# Machine-learning estimates for possibly hypothetical materials (not first-principles results)

crystal & method & unrelaxed work of adhesion [J m⁻²] \\
\hline
VTe2/1L WSi2N4 & ML-r2SCAN+rVV10 & 0.3 \\
monolayer PdSe2 on Hf(0001) & ML-r2SCAN+rVV10 & 5.5 \\
NiSi2 (110)/1L BiOI & ML-r2SCAN+rVV10 & 0.3 \\
Nb2CS2/1L WSi2N4 & ML-r2SCAN+rVV10 & 0.3 \\
NbC (100)/1L antimonene & ML-r2SCAN+rVV10 & 0.8 \\
Ru (10-10)/1L PtSe2 & ML-r2SCAN+rVV10 & 2.6 \\
monolayer Bi2Te3 on Td-WTe2 & ML-r2SCAN+rVV10 & 0.2 \\
Ir (110)/1L MoSi2N4 & ML-r2SCAN+rVV10 & 0.8 \\
Y (0001)/1L BiOCl & ML-r2SCAN+rVV10 & 4.9 \\
PtTe2/1L h-BN & ML-r2SCAN+rVV10 & 0.3 \\
ZrSiSe/1L PtTe2 & ML-r2SCAN+rVV10 & 0.3 \\
monolayer WSi2N4 on Os(10-10) & ML-r2SCAN+rVV10 & 0.5 \\
Ir (111)/1L InSe & ML-r2SCAN+rVV10 & 0.9 \\
Pt3Sn (111)/1L ZrNCl & ML-r2SCAN+rVV10 & 0.3 \\
Ag (111)/1L GaSe & ML-r2SCAN+rVV10 & 0.5 \\
monolayer PdSe2 on Re(10-10) & ML-r2SCAN+rVV10 & 5.2 \\
monolayer antimonene on Pb(100) & ML-r2SCAN+rVV10 & 0.4 \\
Al (100)/1L HfSe2 & ML-r2SCAN+rVV10 & 0.4 \\
monolayer WSe2 on VS2 & ML-r2SCAN+rVV10 & 0.3 \\
HfSiS/1L GaS & ML-r2SCAN+rVV10 & 0.3 \\
ZrTe2/1L WS2 & ML-r2SCAN+rVV10 & 0.3 \\
monolayer PtSe2 on ZrC(100) & ML-r2SCAN+rVV10 & 0.8 \\
Sc (10-10)/1L PtS2 & ML-r2SCAN+rVV10 & 6.7 \\
TiN (100)/1L WSe2 & ML-r2SCAN+rVV10 & 0.6 \\
VS2/1L InSe & ML-r2SCAN+rVV10 & 0.3 \\
Cd (0001)/1L BiOBr & ML-r2SCAN+rVV10 & 0.3 \\
NiSi2 (111)/1L BiOI & ML-r2SCAN+rVV10 & 0.3 \\
Co (10-10)/1L GaTe & ML-r2SCAN+rVV10 & 1.0 \\
Tl (10-10)/1L BiOBr & ML-r2SCAN+rVV10 & 0.3 \\
TaC (100)/1L InSe & ML-r2SCAN+rVV10 & 0.6 \\
NbSe2/1L WSe2 & ML-r2SCAN+rVV10 & 0.3 \\
Cu3Au (111)/1L WSSe (Se side down) & ML-r2SCAN+rVV10 & 0.6 \\